Estimated by a model fitted to DFT

Task: estimate the estimated HSE06 result for one Li atom in an interstitial position immediately neighbouring the O_i defect in α-quartz SiO2 [P3221].
Answer: binding energy when E_F lies at the conduction band's bottom 1.01 eV